Machine-learning estimates for possibly hypothetical materials.

When Zn2AlSbO6 in R-3 is calculated with ML-HSE06, the estimated least direct gap is 4.26 eV.
We ran ML-r²SCAN on Ca2ZnRuO6 in C2/m, no. 12 (remark: probably metallic, and in good metals electrons carry most of the heat) and found that its minimum lattice thermal conductivity is 1.37 W/(m K).
When Ca3La4O9 in R3, no. 146 is calculated with ML-r²SCAN, the hole mass (in the ab plane) is 4.0 m_e.
When MgPd2SiW in I-4m2, no. 119 is calculated with ML-r²SCAN, the reflectance (633 nm) is 53.3 %.
When glassy Ge38Se50Te12 is calculated with ML-r2SCAN+rVV10 (remark: a learned potential made the glass), the mean coordination is 2.7.
When C4O3Cl4 in P-1, no. 2 is calculated with ML-r2SCAN+rVV10 shifted to the HSE06 gap, the onset of direct absorption at 10 per μm is 4.82 eV.
We ran ML-r²SCAN on KSr6Nb(BO3)6 in R-3, no. 148 and found that its Young's modulus is 92 GPa.
When W3Hg in Pm-3n, no. 223 is calculated with ML-r²SCAN, the Poisson ratio is 0.318.
When Ba10Sr3Ca15Cd2S30 in C2/m, no. 12 is calculated with ML-r2SCAN + SOC, the conduction spin splitting is 0.0 meV.
We ran ML-r²SCAN on La3In2CuAu6 in P2/m, no. 10 and found that its elastic constant (C44) is 24.3 GPa.
We ran ML-r²SCAN on TaMn3Rh12 in P4/mmm and found that its spin polarisation at Fermi level is 14 %.
When Sc3Pd5 in P4/mmm is calculated with ML-GGA-PBEsol, the volume is 16.4 Å³ per atom.